Estimates, from a fitted model

# ML-estimated band gap [electron-volts]
NaCdCClO3: 4.86
Cu0.675Ga0.62Si0.0292Ge0.3358S2: 2.33
Zn0.93Co0.07S: 3.26
Ba4CoSbO8: 1.67
orthorhombic Li0.33Zn0.67Ge1.5Ga0.5N3 (Cmc2_1): 3.25
monoclinic Li2Ti2O5 (C2/m): 3.80
Na2Si3SnS9: 2.73
Cd4Bi2I3: 1.54
In1.01Sb0.99SrS4: 2.14
CdFO3: 3.27
Nb2O13Se3.92P0.08: 3.41
CeCl0.9I0.1O: 3.08
Ga0.02Te1.98Bi2S: 0.31
ZrCu2PbO4: 2.28
C4PtBr2O2: 2.70
hexagonal GeC (P6_3mc): 2.80
Si0.999Gd0.001: 1.12
K2CuBr4 (P4/mmm): 1.66
ZrHg3Te2I6: 1.64
KRu(SeO4)2: 2.23
Ag7GeSe5I: 0.96
Li2Ga2S5: 3.32
Cu4P5NO15: 2.92
Ca0.1Co0.9O: 2.26
Na2Nb4SO10: 2.46
Mn3Li0.94N0.06Sn2O6: 2.49
Cs2Sc0.01Sn0.99I5.97: 1.28
TeSe2O6: 3.69
tetragonal GdV2BiSe8 (I4_1/amd): 0.62
hexagonal SmHSe (P6_3/mmc): 2.09
RbCd4In5S12: 2.34
RbIn0.4Cr0.6Te3O8: 2.72